Estimates, from a fitted model

Columns: ML-estimated ionization energy [eV]; ML-estimated Debye θ [K]
K9Sb7I27Br3: 5.97 120
K3Na2I3Cl2: 6.68 170
Bi5Te2Br11: 6.52 120
ClBr: 7.61 130
Cs3Ho2I9: 5.73 110
BaZn1.94Mg0.06P2: 4.62 310
LiSr2GeI3N2: 5.24 200
TiCu0.02Ag0.98SbS: 5.04 240
CaSnS3: 6.76 300
Sc2(GeN2)3: 6.02 610
Ge3.8076In0.2004P2.92: 5.17 340
Cu1.7Li0.3SnS3: 5.46 280
Li0.12Na1.88O3Sn [Cc, No. 9]: 6.05 440
K2PdI6: 6.14 110
CsBiO2: 4.28 150
O11H4Se3: 9.69 260